Estimated by a model fitted to DFT

Compound, Space group, System, Method, Result
monoclinic ZrO2, P21/c, Ga on O's site next to P on Zr's site, ML-estimated HSE06, "complex binding energy (neutral defects, isolated defects minus complex) 3.57 eV"
diamond cubic Si, Fd-3m, interstitial N next to interstitial Na, estimated HSE06, "complex binding energy ((N(i)–Na(i))^•• from N(i)^• + Na(i)^•, isolated defects minus complex) 0.16 eV"